Estimated by a model fitted to DFT

Calculations on I4₁/amd YSi₂ (103) on Pm-3m AuZn (100) with estimated r2SCAN+rVV10 yield a work of separation of 1.98 J/m².